Estimates, from a fitted model

For each compound: ML-estimated band gap [electron-volts]; ML-estimated Debye characteristic temperature [K]
Sr2SiSe4: 2.94 214
NiBaSe2: 0.49 237
MnBr2O6: 2.60 247
RhBr3: 1.50 164
Cd5CaSb4: 0.23 175
Al0.4Fe0.6F3: 4.41 469
Cr0.05As0.95O2: 3.02 304
Cs2AgAs: 1.31 118
Cd2Ge3S8 (C2/c): 2.79 246
Cu0.892Ga5.503Se2.2815S5.3235: 2.38 287
Cu8In2O21P4: 2.67 426
La3Ag0.738Cu0.082SnS7: 2.35 264
Sr5Si2SeO12: 4.72 424
RbI0.4Br0.6: 6.13 122
SrNaP: 1.70 332
MnNa2Si2S6: 2.98 281
Y1.6Dy0.4O3: 5.45 457
Ga5Pr3O12: 4.29 500
Mg0.97Co0.03S: 4.27 530
Tl2GaP3O12: 3.35 361
Ga1.04Eu0.001N0.959: 3.34 633
Zn0.25Cd0.75Ga2S4: 3.43 292
Zn2B0.08As0.92O4H: 4.03 325
Nb0.95Ir0.05O0.89N: 1.96 572
AgGa3Ba2O7: 3.42 314
Zn2KBF2O3: 6.00 309
Ga3O12Sc2Tb3: 4.83 508
HfAuTlS3: 1.56 164
Rb2Sb7.96Ta0.04O13: 2.95 222
BiS0.05Se0.95Br: 1.56 135
Ga0.1In0.9P: 1.48 312
Tl2EuP2S7: 2.23 185